SbS(PS4) in C2/c was studied in ML-r²SCAN, where its m_h equals 1.9 m0. K3Rb3CdBr8 in P4332 was studied in ML-r2SCAN+rVV10, where its m_h equals 12 m0. Br3CuKTl in R3 was studied in ML-r2SCAN+rVV10, where its m_h equals 7 m0. ZnBe2Se3 in I-4m2 was studied in ML-r2SCAN+rVV10, where its m_h equals 0.6 m0. I3O9Y in P21/c was studied in ML-r²SCAN, where its m_h equals 6 m0. Within ML-r2SCAN+rVV10, averaged at 300 K, NaNbO3 in C2/c is found to have an average effective mass of holes of 5 m0. CaLa2O6Sn in R-3 was studied in ML-r²SCAN, where its m_h equals 1.7 m0. CaCl6Hf in P-31c was studied in ML-r2SCAN+rVV10, where its m_h equals 4 m0. Cu2S4ScY in P2/m was studied in ML-r²SCAN, where its m_h equals 0.8 m0. ordered Rb0.25K0.75I2 in I4/mmm was studied in ML-r²SCAN, where its m_h equals 1.5 m0. Within ML-r2SCAN+rVV10, LiO6ScSi2 clinopyroxene in C2/c is found to have a m_h of 4 m0. F21Fr3Lu2Te3 in P-1 was studied in ML-r²SCAN, where its m_h equals 14 m0. Within ML-r2SCAN+rVV10, averaged at 300 K, Al2Cs2O7Sb2 in P-3m1 is found to have an average effective mass of holes of 7 m0. Within ML-r2SCAN+rVV10, K7NbIn3As5 in P-1 is found to have a m_h of 4 m0. TiMoF8 in Cmmm was studied in ML-r2SCAN+U, where its m_h equals 11 m0. Within ML-r²SCAN, YSeF in Pbcn is found to have a m_h of 0.8 m0. Within ML-r²SCAN, AuPS2 in P21/c is found to have a m_h of 0.9 m0. Within ML-r2SCAN+U+rVV10, Fr2MoBr5Cl in Fmm2 is found to have a m_h of 3 m0. Ac2Ga2GeMgSe8 in P-1 was studied in ML-r2SCAN+rVV10, where its m_h equals 1.3 m0. Within ML-r²SCAN, KLaGe(CN2)4 in I-4 is found to have a m_h of 4 m0. Within ML-r²SCAN, CaO12P4Rb2 in I-4 is found to have a m_h of 19 m0. C12H24CdN10O10 in P-1 was studied in ML-r2SCAN+rVV10, where its m_h equals 12 m0. Within ML-r2SCAN+U, Ag2Pu2O7 in C2/m is found to have a m_h of 2.6 m0. Ca5Se6Sn in C2/m was studied in ML-r2SCAN+rVV10, where its m_h equals 2.0 m0.